Estimates, from a fitted model

# ML-estimated volume per atom [Å³ per atom]; ML-estimated melting temperature [K]; ML-estimated Young modulus [gigapascals]
Ba2AlP2 (barium aluminum phosphide): 29.5 1600 59
Ag4PtIr2O4F12: 14.40 650 33.5
Sr2LaNb3O11 (strontium lanthanum niobium oxide): 13.85 1800 158
N2H8Cr2S7: 14.71 620 23.1
Al2Ir2O7 (aluminum iridium oxide): 9.66 1700 300
CrB5H5Ag2C6Br: 11.38 960 52
RbSbGe0.24Si2.76O9 [P-6c2]: 14.15 1600 125
intermetallic PmPt: 22.8 2000 86
CsSe2Au2 [I4/mmm]: 30.6 940 17.5
MnSrPH5S7: 17.90 770 34.7
Ag6Cs2Ge3Te14 [P-3m1]: 32.1 810 27.3
KYb3Cl10 (potassium ytterbium chloride) [Cmce]: 26.8 920 32.3
Cu3Bi(WO3)2O2Br: 14.74 1100 68
Ag3Ba5BS8: 25.6 1400 53
S4SiSb6 [P-3]: 26.0 820 44.8
LaNiH3SO7: 10.44 1100 85